Q: What does ML-hybrid DFT (HSE06) give for La4Sn3O12 [R-3]?
A: The ε(0) is 23.6.

Task: estimate the ML-DFT (r2SCAN) result for K₂MgSnS₄ [I4̄].
Answer: ε(0) 8.1

Q: What does ML-r²SCAN0 give for Ce2TiO6 [P21/c]?
A: The ε(0) is 32.2.

Q: What does ML-r²SCAN+U and HSE06 give for K₂FeRe₂P₁₂O₃₆ [F222]?
A: The ε(0) is 5.78.

Q: What does ML-DFT (r2SCAN) give for SrZnOTe [P6₃mc]?
A: The ε(0) is 10.7.

Q: What does ML-r²SCAN and r²SCAN+rVV10 give for Dy₃Ag₃Sb₄ [I4̄3d]?
A: The ε(0) is 32.0.

Task: estimate the ML-r²SCAN and r²SCAN+rVV10 result for GeSeS [Cm].
Answer: ε(0) 7.0

Task: estimate the ML-r²SCAN and HSE06 result for Ag2Pd2GeS6 [C2/m].
Answer: ε(0) 13.8